Estimated by a model fitted to DFT

| Formula | Theory | Remark | Work of separation W_sep [J m-2] |
|---|---|---|---|
| cubic cobalt disilicide (110) deposited on tetragonal tin dioxide (110) | surrogate r2SCAN+rVV10 | this method failed a lab check: work of separation | 2.1 |
| cubic LaZn(110) deposited on tetragonal Mo3B2(201) | surrogate r2SCAN+rVV10 | - | 3 |